# Neural-network predictions for known or invented materials (not first-principles results)

NbSb on amorphous HfO2
functional: ML-r²SCAN
remark: a learned potential made the glass
unrelaxed W$_{ad}$: 0.46 J m⁻²

RhSb on amorphous HfO2
functional: ML-r²SCAN
remark: a learned potential made the glass
unrelaxed W$_{ad}$: 0.20 J m⁻²

crystalline RuVN$_2$ on top of a-ZrO$_2$
functional: ML-r²SCAN
remark: a learned potential made the glass
unrelaxed W$_{ad}$: 1.95 J m⁻²

largely disordered Sc on top of a-Al$_2$O$_3$
functional: ML-r²SCAN
remark: a learned potential made the glass
unrelaxed W$_{ad}$: 4.78 J m⁻²

HfPd on top of a-HfO$_2$
functional: ML-r²SCAN
remark: a learned potential made the glass
unrelaxed W$_{ad}$: 3.28 J m⁻²

W3Zr on amorphous SiO2
functional: ML-r²SCAN
remark: a learned potential made the glass
unrelaxed W$_{ad}$: 2.41 J m⁻²

AlMo on top of a-ZrO$_2$, interfacial oxygen 2 nm⁻²
functional: ML-r²SCAN
remark: a learned potential made the glass
unrelaxed W$_{ad}$: 2.94 J m⁻²

Ga$_3$Zn on top of a-ZrO$_2$
functional: ML-r²SCAN
remark: a learned potential made the glass
unrelaxed W$_{ad}$: 0.81 J m⁻²

PdSi$_3$ on top of a-HfO$_2$
functional: ML-r²SCAN
remark: a learned potential made the glass
unrelaxed W$_{ad}$: 2.03 J m⁻²

Mn$_3$Zr on top of a-HfO$_2$
functional: ML-r²SCAN
remark: a learned potential made the glass
unrelaxed W$_{ad}$: 3.32 J m⁻²

largely disordered BaW on amorphous HfO2 with 7 O/nm² between them
functional: ML-r²SCAN
remark: a learned potential made the glass
unrelaxed W$_{ad}$: 2.58 J m⁻²

Ba$_3$Zr on top of a-Al$_2$O$_3$
functional: ML-r²SCAN
remark: a learned potential made the glass
unrelaxed W$_{ad}$: 2.54 J m⁻²

largely disordered Ni$_3$Hf on top of a-HfSiO$_4$
functional: ML-r²SCAN
remark: a learned potential made the glass
unrelaxed W$_{ad}$: 2.62 J m⁻²

MoCo on top of a-HfO$_2$
functional: ML-r²SCAN
remark: a learned potential made the glass
unrelaxed W$_{ad}$: 2.68 J m⁻²

CaSc on top of a-SiO$_2$
functional: ML-r²SCAN
remark: a learned potential made the glass
unrelaxed W$_{ad}$: 3.22 J m⁻²

AlW on amorphous ZrO2 with 4.5 O/nm² between them
functional: ML-r²SCAN
remark: a learned potential made the glass
unrelaxed W$_{ad}$: 3.33 J m⁻²